1. Sc2Ir5InSi2 (space group P4/mbm, #127): ML-r2SCAN formation energy per atom -0.89 eV per atom
2. monolayer SnS2 on Os(10-10): ML-r2SCAN+rVV10 with HSE06 band edges (remark: this method failed a lab check) electron barrier height 0.84 eV
3. C9H14O5 (space group P21, #4): ML-r2SCAN0 (remark: without LO-TO splitting) top zone-centre optical mode 3211 cm^-1
4. a-Ag10Ge28Te48Se14 (at.%): ML-r2SCAN+rVV10 (remark: a learned potential made the glass) material density 5.68 g/cm^3